Estimates, from a fitted model

Columns: ML-estimated band gap energy [eV]; ML-estimated Debye temperature [K]
Eu2NiMoO6: 1.14, 399
Rb2BaP2S6: 4.09, 187
monoclinic Li2La2GeS6 (#9): 3.07, 303
Na2In2GeO6: 3.69, 371
cubic Cu0.03Zn0.97F2 (#225): 6.74, 416
Cu5Sn1.2Ge0.8Te7: 0.38, 213
La0.97Y0.03Mg2VN4: 2.37, 498
Ga0.08B0.92As: 1.81, 611